Neural-network predictions for materials that may not exist:

When tetragonal scandium oxide chloride [P4/nmm] is calculated with ML-rev-vdW-DF2, the ΔH_f is -3.1 eV/atom. We ran ML-r2SCAN on hexagonal BaLa3LuSi3O13 [P63] and found that its ΔH_f is -3.5 eV/atom. When monoclinic C10H7I2NO [P2/m] is calculated with ML-r2SCAN+rVV10, the ΔH_f is 0.0 eV/atom. When Zr2CdB3 [P-3m1] is calculated with ML-r2SCAN, the ΔH_f is -0.8 eV/atom. When tetragonal Ca8Cr3TcN9 [I4] is calculated with ML-r2SCAN, the ΔH_f is -1.0 eV/atom. We ran ML-r2SCAN+rVV10 on monoclinic Na2Hf4ScPaTe10 [C2] and found that its ΔH_f is -1.0 eV/atom. We ran ML-r2SCAN+U on orthorhombic Nd6V3Co3Se4O16 [Pccm] and found that its ΔH_f is -2.7 eV/atom. We ran ML-r2SCAN+U+rVV10 on Li8MnCr2CoO12 [C2] and found that its ΔH_f is -2.2 eV/atom. When tetragonal BaSrZr2O6 [I4mm] is calculated with ML-HSE06, the ΔH_f is -3.4 eV/atom. When Ba2SrAl2SiRh12 [C2/m] is calculated with ML-r2SCAN, the ΔH_f is -0.4 eV/atom. We ran ML-r2SCAN on MnPd6Au [P4/mmm] and found that its ΔH_f is -0.2 eV/atom. We ran ML-r2SCAN on cubic Mn3InO6 [Ia-3] and found that its ΔH_f is -2.0 eV/atom. When orthorhombic ScAsO3 [Pnma] is calculated with ML-r2SCAN, the ΔH_f is -2.5 eV/atom. When triclinic SrSi7P10 [P-1] is calculated with ML-r2SCANh, the ΔH_f is -0.4 eV/atom. When Sr3CeIrO6 [P1] is calculated with ML-r2SCAN, the ΔH_f is -2.7 eV/atom. When triclinic AuTeBr8 [P-1] is calculated with ML-r2SCAN+rVV10, the ΔH_f is -0.2 eV/atom.